Within ML-r2SCAN+rVV10 with HSE06 band edges, Pnma IrGe(001) on Fm-3m RbF(100) (remark: this method failed a lab check) is found to have a ΦBn of 2.55 eV.
Co(111) (Fm-3m) on NbO2(100) (I4_1/a) was studied in ML-r2SCAN+rVV10 with HSE06 band edges (remark: this method failed a lab check), where its ΦBn equals 0.53 eV.